Approximate values from a learned model for real and hypothetical materials (not first-principles results).

Calculations on magnesium indium selenide in Cccm (T = 300 K) with ML-r²SCAN+rVV10 yield a lattice thermal conductivity of 2.69 W m-1 K-1.